These calculated values have been blurred a little, so none is exact.

The approximate DFT (r2SCAN) data give the lowest obtained energy ΔE_min at 4.51 Å defect spacing and charge 0, measured from the closest-pair configuration for a complex of a Si-on-Ga substitution and a Zn-on-Ga antisite defect in monoclinic InGaZnO4 (P2/m, ordered alloy) as about 0.33 eV.
The table lists the approximate DFT (r2SCAN) lowest obtained energy ΔE_min at 4.61 Å defect spacing and charge 0, measured from the closest-pair configuration for a complex of a Cl-on-S substitution and a Ta-on-Mo substitution in molybdenite (MoS2) (P63/mmc) as about 0.59 eV.
Density functional theory with approximate DFT (r2SCAN) puts the lowest obtained energy ΔE_min at 4.75 Å defect spacing and charge +1, measured from the closest-pair configuration for N on O's site next to a vacancy of O in monoclinic ZrO2 (P21/c) at about 0.51 eV.
For N on As's site next to N on As's site in zinc-blende GaAs (F-43m), the lowest obtained energy ΔE_min at 5.67 Å defect spacing and charge 0, measured from the closest-pair configuration expected from approximate DFT (r2SCAN) is -0.24 eV.
Our approximate DFT (r2SCAN) estimate of the lowest obtained energy ΔE_min at 4.4 Å defect spacing and charge +2, measured from the closest-pair configuration for Cl on O's site next to Ge on Ga's site in β-Ga2O3 (C2/m) is -0.38 eV.
At the approximate DFT (r2SCAN) level, the lowest obtained energy ΔE_min at 2.95 Å defect spacing and charge +2, measured from the closest-pair configuration for a complex of N at a substitutional site and P at a substitutional site in cubic C (Fd-3m) is about 0.22 eV.
Note on a complex of a Cd-on-In substitution and a Si-on-In substitution in InP: lowest obtained energy ΔE_min at 5.91 Å defect spacing and charge 0, measured from the closest-pair configuration with approximate DFT (r2SCAN) is 0.01 eV.
For N on O's site next to a vacancy of O in monoclinic HfO2 (P21/c), we find the approximate DFT (r2SCAN) lowest obtained energy ΔE_min at 3.56 Å defect spacing and charge +1, measured from the closest-pair configuration to be 0.3 eV.
The approximate DFT (r2SCAN) functional places the lowest obtained energy ΔE_min at 5.13 Å defect spacing and charge +4, measured from the closest-pair configuration for a complex of a Ge-on-In substitution and a W-on-In substitution in cubic In2O3 at 0.09 eV.
Result for a complex of a Lu-on-Hf substitution and a Nb-on-Hf substitution in monoclinic HfO2 (P21/c), approximate DFT (r2SCAN) level, lowest obtained energy ΔE_min at 4.54 Å defect spacing and charge 0, measured from the closest-pair configuration: about 0.09 eV.
The approximate DFT (r2SCAN) data give the lowest obtained energy ΔE_min at 4.37 Å defect spacing and charge -1, measured from the closest-pair configuration for Mg on Al's site next to Sc on Al's site in wurtzite AlN (P63mc) as about -0.15 eV.
Estimated lowest obtained energy ΔE_min at 4.35 Å defect spacing and charge 0, measured from the closest-pair configuration for Si on C's site next to Si on C's site in 4H-SiC (P63mc) (approximate DFT (r2SCAN)): about 0.1 eV.
The approximate DFT (r2SCAN) prediction for the lowest obtained energy ΔE_min at 3.73 Å defect spacing and charge 0, measured from the closest-pair configuration of a complex of an Al-on-Hf substitution and a F-on-O substitution in monoclinic HfO2 (P21/c) is 0.24 eV.
Within approximate DFT (r2SCAN), the lowest obtained energy ΔE_min at 4.37 Å defect spacing and charge +1, measured from the closest-pair configuration for a complex of a Ti-on-Al substitution and an Y-on-Al substitution in AlN comes to 0.1 eV.
Here the lowest obtained energy ΔE_min at 4.64 Å defect spacing and charge +1, measured from the closest-pair configuration for Ca on La's site next to a vacancy of O in rhombohedral LaAlO3 (R-3c) is given by approximate DFT (r2SCAN) as about 0.27 eV.
